Surrogate-model predictions

Ni(001) on Si-ended CoSi(111) (FeSi structure) by ML-predicted r2SCAN+rVV10 (remark: this method has passed no lab check, and failed one on pairs that react) -> interfacial cleavage energy 4.32 J m⁻²
Ti3AlN(110) deposited on SmRh(100) by ML-predicted r2SCAN+rVV10 -> work of separation (WoS) 4.68 J m⁻²
Ti6Ge5(010) deposited on Pb(111) by ML-predicted r2SCAN+rVV10 -> work of separation (WoS) 1.63 J m⁻²
PdGe(011) deposited on CoAl(100) by ML-predicted r2SCAN+rVV10 -> work of separation (WoS) 3.84 J m⁻²
FeSe2(001) deposited on AgScO2(0001) by ML-predicted r2SCAN+rVV10 -> work of separation (WoS) 1.25 J m⁻²
HfB2(10-11) deposited on Nb(111) by ML-predicted r2SCAN+rVV10 -> work of separation (WoS) 4.13 J m⁻²
Pnma GdGaO3(100) on R-3c LaAlO3(10-14) by ML-predicted r2SCAN+rVV10 -> work of separation (WoS) 3.29 J m⁻²
ThNi2(10-10) deposited on YGe(001) by ML-predicted r2SCAN+rVV10 -> work of separation (WoS) 3.48 J m⁻²
RhSi(111) deposited on YOF(0001) by ML-predicted r2SCAN+rVV10 (remark: this method failed a lab check: work of separation) -> work of separation (WoS) 0.78 J m⁻²
F-43m CuI(110) on I-42d CuInSe2(110) by ML-predicted r2SCAN+rVV10 -> work of separation (WoS) 0.72 J m⁻²
Mo5Ge3(110) deposited on PtCoO2(0001) by ML-predicted r2SCAN+rVV10 -> work of separation (WoS) 5.86 J m⁻²
TiW(100) [bcc (100)] deposited on Mn2Au(103) by ML-predicted r2SCAN+rVV10 -> work of separation (WoS) 3.35 J m⁻²
PbZrO3(100) deposited on NdPdBi(110) by ML-predicted r2SCAN+rVV10 -> work of separation (WoS) 1.22 J m⁻²
P63/mmc NiAs(10-10) on P4/nmm InBi(001) by ML-predicted r2SCAN+rVV10 -> work of separation (WoS) 0.75 J m⁻²
Pnma PdSi(011) on R-3c LaCuO3(01-12) by ML-predicted r2SCAN+rVV10 -> work of separation (WoS) 4.21 J m⁻²
TiTc(111) deposited on TmMg(100) by ML-predicted r2SCAN+rVV10 -> work of separation (WoS) 3.56 J m⁻²